hexagonal Hf in P6_3/mmc, hexagonal, single ruthenium impurity atom
functional: ML-r2SCAN
E_sol relative to the pure solute element: 0.50 eV

hexagonal Fe in P6_3/mmc, hexagonal, single selenium impurity atom
functional: ML-r2SCAN
E_sol relative to the pure solute element: 0.84 eV